Formula, Space group, Case, Theory, Remark, Result
N dissolved in Pd at 650 K, -, -, ML-r²SCAN, -, free energy of segregation to grain boundaries -0.35 eV
Mg₃GeN₂, #194, "neutral point defect Vac_Ge, Ge-rich growth conditions", ML-r²SCAN, -, formation energy 0.52 eV
amorphous Mg0.7Ga0.3O1.15 on GaSb, -, -, ML-r2SCAN with hybrid band edges, a learned potential made the glass; this method failed a lab check, electron barrier 1.23 eV
interface between Sr (111) and Sr-terminated SrZrO₃ (101) (orthorhombic perovskite type), -, -, ML-r2SCAN+rVV10, this method failed a lab check, work of separation 0.86 J/m²
Zn2Ti3O8, R-3m, "(01-15) surface, from the bulk band edges", ML-r²SCAN, -, ionization energy 7.34 eV
amorphous Sn54Ti34Si12 oxide, -, -, ML-r2SCAN+rVV10, a learned potential made the glass, formation energy -2.40 eV/atom
Si3PRh6, P21/m, -, ML-r2SCAN+rVV10, -, plasma frequency 2.68 eV
cubic ZnS (110) covered by trigonal PtTe₂ (0001), -, -, ML-r2SCAN+rVV10 with HSE06 band edges, this method failed a lab check, electron barrier 1.50 eV
CaGeO₃, #161, point defect Ge_Ca, ML-HSE06, further charges may be stable, transition level above valence band (+1/0) 2.74 eV
(001) RhLaBa₂ surface, #129, -, ML-r2SCAN+rVV10, -, work function 2.51 eV
Au, Fm-3m, dilute Ti solute, ML-r²SCAN, -, heat of solution from its element -1.16 eV
Na2LiCaCl5, Cmc21, -, ML-r2SCAN+rVV10, -, hole mass 3.6 m_e
PdLa, #221, -, ML-r²SCAN, -, phonon-limited resistivity at 300 K 23.0 μΩ cm
Mg₄NaLaS₆, #70, temperature: 300, ML-r²SCAN, -, mean lattice thermal conductivity with one isotope of each element at 300 K by the Boltzmann equation in r2SCAN 2.00 W/(m K)
Zn₃Cu₂, #74, -, ML-r²SCAN, -, predicted band gap 0.00 eV
Al₃ZnPd₄Y₂, #115, -, ML-r²SCAN, -, plasma frequency 4.85 eV